Estimates, from a fitted model

# ML-estimated a lattice parameter [ångströms]; ML-estimated thermal conductivity [W m⁻¹ K⁻¹]
Ba₂Nd₀.₆Mn₀.₄MoO₆ (space group Fm-3m): 7.4 1.73
Co₁₁La₃B₄ (space group P6/mmm): 5.03 15.0
Be₂Ge (space group Fm-3m): 5.27 39.0
Nb₂.₈Al₁.₂ (space group Pm-3n): 6.27 10.8
Ba3NP (space group Pm-3m): 6.5 1.14
Fe₃Ge₀.₃₅P₀.₆₅ (space group I-4): 7.7 8.6
S₀.₉₉₅Se₀.₀₀₅ (space group P3₁21): 8.9 1.92
NiInY (space group P-62m): 7.4 13.1
Eu0.4Fe0.6Zn2 (space group Fd-3m): 9.2 14.4
Au₀.₃₁Pd₀.₆₉ (space group Fm-3m): 3.96 79
Na5Co2Se5 (space group I4mm): 7.6 1.25
Ru₂SnLi (space group Fm-3m): 6.13 40.6
SrFe₂As₀.₆Sb₁.₄Sn₀.₀₁₅ (space group I4/mmm): 4.16 1.85
Nb4Fe2C (space group Fd-3m): 10.5 5.3
PdK₂I₆ (space group Fm-3m): 9.7 0.66
AuIr (space group Pm-3m): 3.11 51
TiMnGa (space group P-62m): 5.65 7.8
GaMgF₆ (space group R-3): 4.88 8.5
Cu₂NdCs₅N₁₂O₂₄ (space group Pn-3): 11.0 1.23
CoMg₂Si₂O₇ (space group P-42₁m): 8.3 3.27
Ni₂W₂C (space group Fd-3m): 9.4 14.3
Pb0.4Ca0.255Ba0.045Sr0.3MoO4 (space group I41/a): 5.40 1.86
GaLi₂AgN₂ (space group I4/mmm): 4.47 3.42
Tm₂Al₄Ge₂Pt (space group I4/mmm): 4.17 16.6
YbO₂Si₂ (space group P-3m1): 3.99 4.40
Sr₁.₉₇Ba₀.₀₃MnO₂Cu₁.₅Se₂ (space group I4/mmm): 4.03 1.69
GaZn₂SrClO₄ (space group I4/mcm): 7.2 2.52
MgBr (space group I4/mmm): 4.41 7.7
HfAgMgAs2 (space group P-3m1): 4.15 1.57
GaAs₀.₆₆Bi₀.₃₄ (space group F-43m): 5.92 6.8
TaPrO₄ (space group Fm-3m): 5.52 2.60
Er₄.₃PdMg₀.₇ (space group F-43m): 12.6 1.63